Calculated results with some random noise added

approximate HSE06 predicts that a complex of Be in place of one Al atom and Ti at an Al site in wurtzite AlN (space group P63mc) has a binding energy (positive if they attract) (Be_Al(-1) + Ti_Al(0) → Be_Al–Ti_Al(-1)) of 0.22 eV.
approximate HSE06 gives Ti on Hf's site next to interstitial Li in m-HfO2 a fixed-charge binding energy for Ti_Hf(0) + Li_i(+1) → Ti_Hf–Li_i(+1) of -0.12 eV.
approximate HSE06 predicts that La substituting for Hf next to a La atom occupying a Zr site in HfZrO4 (space group Pc) (an ordered alloy) (remark: the host may rearrange around La_Hf–La_Zr(+2); the host may rearrange around La_Hf(+1); the host may rearrange around La_Zr(+1)) has a fixed-charge binding energy for La_Hf(+1) + La_Zr(+1) → La_Hf–La_Zr(+2) of 0.71 eV.
approximate HSE06 predicts that In replacing a Ga atom paired with a H_i interstitial in wurtzite GaN has a binding energy evaluated at the valence band's top of 0.09 eV.
approximate HSE06 predicts that a nearest-neighbor pair of Y replacing a Zr atom and Ca in place of one Zr atom in monoclinic ZrO2 (space group P21/c) (remark: the host may rearrange around Ca_Zr–Y_Zr(0); the host may rearrange around Ca_Zr(0)) has a binding energy in the neutral charge state of 0.9 eV.
approximate HSE06 predicts that substitutional Be on the Si site adjacent to a single Al atom replacing Si in 4H-SiC (space group P63mc) has a binding energy evaluated at the conduction band's bottom of -0.65 eV.